Approximate values from a learned model for real and hypothetical materials:

ML-r2SCAN+rVV10 run on trigonal Nb3SeICl6 (space group P3m1) finished: effective mass of electrons = 4 m_e
ML-r2SCAN+rVV10 run on monoclinic Rb2PaSn4HAu (space group C2/m) finished: effective mass of electrons = 1.0 m_e
ML-r2SCAN+U run on triclinic Fe3GaLi16Sb4Se6O18 (space group P-1) finished: effective mass of electrons = 12 m_e
ML-r2SCAN+rVV10 run on hexagonal W3Se4S2 (space group P-6m2) finished: effective mass of electrons = 0.5 m_e